Estimates, from a fitted model

Columns: ML-estimated Debye temperature θ_D [K]; ML-estimated volume modulus [gigapascals]; ML-estimated energy of formation [eV/atom]; ML-estimated coefficient of thermal expansion [10⁻⁶/K]
AuReSi: 272 204 -0.08 8
I-42d MgSnAs2: 265 55 -0.37 4.7
Cmcm Ta2PtSe5: 181 54 -0.77 12
CuTe0.2Rh2Se3.8: 194 95 -0.44 10
YCuBO: 459 140 -1.67 10
Mo3Ge7: 506 163 -0.15 11
Ba0.88Sr0.12Pb3: 130 34.1 -0.47 21
Ca2Ti2Sb2OF2: 284 71 -2.39 17